Values estimated by a neural network for possibly hypothetical materials

* Ca2IrH5 in I4mm: ML-DFT (r2SCAN) hole mass 1.19 m_e
* Al3 In1 Sb6 Si1 Zn1 in No. 2, temperature: 300: ML-DFT (r2SCAN) mean lattice thermal conductivity with one isotope of each element at 300 K by the Boltzmann equation in r2SCAN 15.0 W/(m K)
* Li1 Mg1 O6 Sc1 Te1 in No. 2, (120) surface plane, from the bulk band edges: ML-DFT (r2SCAN) ionization potential 7.47 eV
* ordered ScTe0.5S0.5 in No. 166: ML-DFT (r2SCAN) energy of formation -1.71 eV per atom